Estimates from a network trained on simulations for known or invented materials.

orthorhombic Sc2Nb4Si5 in #72, (Nb_Sc + Sc_Nb) defect complex, charge: 0 / ML-r2SCAN / energy to exchange two nearby atoms: 0.9 eV
cubic CuAl2Se4 in #227, (Al_Cu + Cu_Al) defect complex, charge: 0 / ML-r2SCAN / energy to exchange two nearby atoms: 0.6 eV
monoclinic CaNb2O6 in #14, (Nb_Ca + Ca_Nb) defect complex, charge: 0 / ML-r2SCAN / energy to exchange two nearby atoms: 3.1 eV
tetragonal Mg2SeS in #115, (S_Se + Se_S) defect complex, charge: 0 / ML-r2SCAN / energy to exchange two nearby atoms: 0.0 eV
tetragonal YNi2B2C in #139, (B_Ni + Ni_B) defect complex, charge: 0 / ML-r2SCAN / energy to exchange two nearby atoms: 2.5 eV
monoclinic FeSn3 in #12, (Fe_Sn + Sn_Fe) defect complex, charge: 0 / ML-r2SCAN / energy to exchange two nearby atoms: 1.8 eV
orthorhombic PrNiIn4 in #63, (In_Ni + Ni_In) defect complex, charge: 0 / ML-r2SCAN / energy to exchange two nearby atoms: 1.6 eV
Pd16S7 in I-43m, Pd and S on each other's sites, charge: 0 / ML-r2SCAN / energy to exchange two nearby atoms: 2.2 eV
hexagonal W5Au3 in #193, (Au_W + W_Au) defect complex, charge: 0 / ML-r2SCAN / energy to exchange two nearby atoms: 1.1 eV
tetragonal Y2AuZn4Ga3 in #115, (Ga_Zn + Zn_Ga) defect complex, charge: 0 / ML-r2SCAN / energy to exchange two nearby atoms: -0.1 eV
monoclinic Fe2O3Si3 in #14, (O_Si + Si_O) defect complex, charge: 0 / ML-r2SCAN / energy to exchange two nearby atoms: 5.1 eV
monoclinic Zr3ZnGeI2O14 in #14, (Ge_Zr + Zr_Ge) defect complex, charge: 0 / ML-r2SCAN / energy to exchange two nearby atoms: 1.7 eV
BaPdF5 in P-1, Ba and Pd on each other's sites, charge: 0 / ML-r2SCAN / energy to exchange two nearby atoms: 3.2 eV
rhombohedral Mg3Rh2H12 in #146, (Mg_H + H_Mg) defect complex, charge: 0 / ML-r2SCAN / energy to exchange two nearby atoms: 2.6 eV
trigonal Li3NdSb2 in #164, (Li_Nd + Nd_Li) defect complex, charge: 0 / ML-r2SCAN / energy to exchange two nearby atoms: 1.9 eV
CaRe2Ge2 in I4/mmm, Ge and Re on each other's sites, charge: 0 / ML-r2SCAN / energy to exchange two nearby atoms: 2.7 eV